Neural-network predictions for known or invented materials (not first-principles results)

ML-r2SCAN with HSE06's shift run on melt-quenched amorphous InSnSe (atomic ratio In:Sn:Se = 9:5:86) (remark: a learned potential made the glass; this method failed a lab check) finished: predicted Tauc gap = 1.25 eV
ML-r2SCAN with HSE06's shift run on amorphous Si63K25Na6B6 oxide (remark: a learned potential made the glass; this method failed a lab check) finished: predicted Tauc gap = 6.18 eV
ML-r2SCAN with HSE06's shift run on melt-quenched amorphous Si–Hf–Ta–O (16.9 at.% Si, 11.1 at.% Hf, 4.6 at.% Ta and 67.4 at.% O) (remark: a learned potential made the glass; this method failed a lab check) finished: predicted Tauc gap = 5.39 eV
ML-r2SCAN with HSE06's shift run on melt-quenched amorphous Zr–Hf–Al–Si–O–N (22.5 at.% Zr, 6.3 at.% Hf, 3.9 at.% Al, 2.5 at.% Si, 57.7 at.% O and 7.1 at.% N) (remark: a learned potential made the glass; this method failed a lab check) finished: predicted Tauc gap = 4.17 eV
ML-r2SCAN with HSE06's shift run on melt-quenched amorphous Si–Y–O–N (32.9 at.% Si, 1.7 at.% Y, 59.5 at.% O and 5.9 at.% N) (remark: a learned potential made the glass; this method failed a lab check) finished: predicted Tauc gap = 6.14 eV
ML-r2SCAN with HSE06's shift run on melt-quenched amorphous SbSeS (atomic ratio Sb:Se:S = 31:58:11) (remark: a learned potential made the glass; this method failed a lab check) finished: predicted Tauc gap = 1.26 eV
ML-r2SCAN with HSE06's shift run on melt-quenched amorphous AgAs (atomic ratio Ag:As = 49:51) (remark: a learned potential made the glass; this method failed a lab check) finished: predicted Tauc gap = 0.84 eV
ML-r2SCAN with HSE06's shift run on melt-quenched amorphous Ge–Bi–Pb–O (20.4 at.% Ge, 10.4 at.% Bi, 6.3 at.% Pb and 62.8 at.% O) (remark: a learned potential made the glass; this method failed a lab check) finished: predicted Tauc gap = 3.97 eV